* monoclinic C18H16Br2N4 in P2_1/c, Br-site Se: ML-DD-RSH-CAM (remark: further charges may be stable) E(+1/0) - E_VBM 1.25 eV